Q: What does ML-r2SCAN+D4 give for a neutral S vacancy in AgZn2InS4 [Pmn21] (S-rich)?
A: The formation enthalpy is 2.5 eV.

Task: estimate the ML-r²SCAN result for the point defect V_{Ni}[0] in SrNi3(CO3)4 [#155] (Ni-rich).
Answer: formation enthalpy 4.3 eV

Task: estimate the ML-HSE06 with spin–orbit coupling result for In0.5Ga0.5As/In0.1875Ga0.8125As on GaSb(001) (remark: this method failed a lab check).
Answer: ΔEv (In0.5Ga0.5As relative to In0.1875Ga0.8125As) -0.1 eV

Q: What does ML-r²SCAN give for Cu2ZnRhO4 [#123]?
A: The predicted energy band gap is 0.0 eV.

Q: What does ML-r2SCAN with HSE06's shift give for Ti0.83In0.08Ge0.09 metallic glass (remark: a learned potential made the glass; this method failed a lab check)?
A: The predicted Tauc optical gap is 2.8 eV.

Task: estimate the ML-HSE06 result for the (0001) surface of ZnIn2S4 [P-3m1] (from the bulk band edges).
Answer: E_vac − E_VBM 5.3 eV

Q: What does ML-r2SCAN+rVV10 with HSE06 band edges give for a praseodymium-on-indium substitution in cubic ordered In₀.₇₅Al₀.₂₅Sb [P-43m] (in the growth that favours it most) (remark: further charges may be stable)?
A: The defect formation energy with EF halfway between the VBM and CBM is 2.2 eV.

Task: estimate the ML-r²SCAN result for MgPdTa [Pnma].
Answer: formation energy -0.3 eV per atom

Task: estimate the ML model of a learned potential result for a-Si0.73Mg0.19Al0.08O1.77.
Answer: mass per unit volume 2.3 g cm⁻³

Task: estimate the ML model of the study of a defect (r2SCAN+rVV10, against HSE06's band edges) result for Se on F's site in BaMgBiF [P4/nmm] (remark: further charges may be stable).
Answer: ΔEf of the defect at midgap under optimal growth conditions for its formation 2.5 eV

Task: estimate the ML-optB86b-vdW result for BeTePd9Se12 [#166].
Answer: predicted energy band gap 0.0 eV

Task: estimate the ML-r²SCAN result for the (211) surface of Nb5Au3 [I4/mcm].
Answer: surface formation energy 2.1 J/m2

Task: estimate the ML-r²SCAN result for a-Si0.57La0.35Sr0.08O1.75 (remark: a learned potential made the glass).
Answer: formation energy -3.3 eV per atom

Q: What does ML-HSE06 give for CsCdP [#129]?
A: The predicted energy band gap is 1.1 eV.

Q: What does ML-r²SCAN give for the point defect V_{Ti}[0] in Ti2Mo2Mn [#166] (Ti-rich)?
A: The formation enthalpy is 2.9 eV.

Q: What does ML-r2SCAN+rVV10 give for a-Zr0.63Ga0.37O1.81 (remark: a learned potential made the glass)?
A: The formation energy is -3.1 eV per atom.

Q: What does ML-r²SCAN give for a dilute Ti solute in Hf [P6/mmm]?
A: The solution energy referenced to the solute's elemental chemical potential is 0.2 eV.

Task: estimate the ML-r2SCAN with HSE06 band edges result for the point defect K_{Ba} in BaCu6Ge2S8 [#57] (remark: further charges may be stable).
Answer: acceptor level (-1/0) above Ev 0.1 eV

Q: What does ML-HSE06 with spin–orbit coupling give for the InP0.3125As0.6875/Ga0.1875Al0.8125Sb heterojunction, (110) orientation, at the in-plane lattice constant of Al0.25Ga0.75Sb (remark: this method failed a lab check)?
A: The ΔEc (Al0.8125Ga0.1875Sb relative to InAs0.6875P0.3125) is 1.4 eV.

Q: What does ML-r²SCAN give for the (021) surface of CuZn3 [Pnma]?
A: The surface formation energy is 1.1 J/m2.

Q: What does ML-r2SCAN+U give for TiVMoO6 [#102] (remark: without LO-TO splitting)?
A: The highest optical phonon frequency at Γ is 793 cm^-1.

Task: estimate the ML model of a learned potential result for a-Si0.56Al0.31La0.13O1.78.
Answer: mass per unit volume 2.9 g cm⁻³

Q: What does ML-r²SCAN give for Rb2BaF4 [Pbam]?
A: The hole eff. mass is 10 m_0.

Task: estimate the ML-r2SCAN and r2SCAN+rVV10 result for Na2PrAsSe2S2 [P21].
Answer: static εr 13

Task: estimate the ML-r2SCAN+rVV10 result for tetragonal BaTiO3 (110) on top of cubic Ar (100), lattice match 2 (remark: this method failed a lab check).
Answer: separation work 0.2 J/m2

Q: What does ML-r²SCAN give for ScAgGa4 [#71]?
A: The predicted energy band gap is 0.0 eV.

Task: estimate the ML-HSE06 result for Rb2PdIrO6 [#164].
Answer: predicted energy band gap 2.2 eV

Q: What does ML-HSE06 with spin–orbit coupling give for the In0.3125Al0.6875As0.3125P0.6875/In0.125Ga0.875As0.6875Sb0.3125 heterojunction, (001) orientation, at the in-plane lattice constant of GaAs (remark: this method failed a lab check)?
A: The ΔEv (In0.3125Al0.6875As0.3125P0.6875 relative to In0.125Ga0.875As0.6875Sb0.3125) is -1.2 eV.

Q: What does ML-r2SCAN+rVV10 give for the Sb–Se antisite pair in Sb3Se2S [#164] (charge: 0)?
A: The close anti-site pair energy is 0.1 eV.

Task: estimate the ML-r2SCAN+rVV10 result for ZnIn2SnAs4 [I-42m] (remark: without LO-TO splitting).
Answer: highest optical phonon frequency at Γ 236 cm^-1

Q: What does ML-r²SCAN give for the point defect V_{Y}[0] in Y2TaCo2 [#71] (Y-rich)?
A: The formation enthalpy is 2.9 eV.

Q: What does ML-r²SCAN give for amorphous Ta43Si43Ti14 oxynitride with 29% N (remark: a learned potential made the glass)?
A: The formation energy is -2.3 eV per atom.